Estimated by a model fitted to DFT

surrogate r2SCAN+rVV10 gives the TiSi2(111) (Fddd)/orthorhombic ScGe2(010) interface a work of separation of 2.26 J/m².
surrogate r2SCAN+rVV10 gives the L12 ThRh3(111)/bcc Na(110) interface a work of separation of 1.4 J/m².